{"compound": "Ta4GaSi", "space_group": "P4/mcc", "method": "ML-r2SCAN", "bulk modulus B [GPa]": 215}
{"compound": "Mg3Rh2AuIn3 (10-11) surface", "space_group": "P-62m", "method": "ML-r2SCAN", "work function Φ [eV]": 3.9}
{"compound": "glassy Si0.76Mg0.24O0.974N0.524", "method": "an ML model of a learned potential", "density [g/cm^3]": 2.7}
{"compound": "Cu(111)/Li2SiO3(100)", "method": "ML-r2SCAN+rVV10", "remark": "this method failed a lab check", "work of interfacial separation per unit area [J/m2]": 0.5}
{"compound": "Ac5Te7", "space_group": "C2/m", "method": "ML-r2SCAN+rVV10", "predicted bandgap [eV]": 0.0}
{"compound": "Sr2ScAlSe5", "space_group": "Cmc2_1", "method": "ML-r2SCAN+rVV10", "electron band mass [mₑ]": 0.6}
{"compound": "NiAs-type BeS", "method": "ML-r2SCAN and r2SCAN+rVV10", "clamped-ion dielectric permittivity ε(∞)": 7.2}
{"compound": "junction between In0.6875Al0.0625Ga0.25As0.6875P0.3125 and Al0.0625Ga0.9375P, pseudomorphic on InAs0.8125P0.1875(001)", "method": "ML-HSE06+SOC", "remark": "this method failed a lab check", "valence band offset of In0.6875Al0.0625Ga0.25As0.6875P0.3125 with respect to Al0.0625Ga0.9375P [eV]": -0.1}
{"compound": "Ca11W3O18", "space_group": "P-3", "method": "ML-r2SCAN", "bulk modulus B [GPa]": 117}
{"compound": "Mn2Zn3PdPt3Au", "space_group": "P-6", "method": "ML-r2SCAN", "predicted bandgap [eV]": 0.0}
{"compound": "PrNiAu (100) surface", "space_group": "C2/m", "method": "an ML model of the study of adsorption in HSE06+D4 (starting from r2SCAN+rVV10's structures)", "CO adsorption energy (HSE06+D4) [eV]": -1.6}
{"compound": "AuAl2(111)/1L-antimonene contact", "method": "ML-r2SCAN+rVV10", "rigid work of separation [J/m2]": 0.9}
{"compound": "Bi(0001)/LiTaO3(10−10)", "method": "ML-r2SCAN+rVV10", "remark": "this method failed a lab check", "work of interfacial separation per unit area [J/m2]": 0.3}
{"compound": "Bi2O2(AsO4)", "space_group": "P2_1/c", "method": "ML-HSE06", "predicted bandgap [eV]": 0.2}
{"compound": "In2GaSi5As5", "space_group": "I-4m2", "method": "ML-r2SCAN+rVV10", "r2SCAN-BTE orientationally averaged lattice thermal conductivity at room temperature in the isotopically pure limit [W m-1 K-1]": 19}
{"compound": "Ag(001)/W2C(111)", "method": "ML-r2SCAN+rVV10", "remark": "this method failed a lab check", "work of interfacial separation per unit area [J/m2]": 2.5}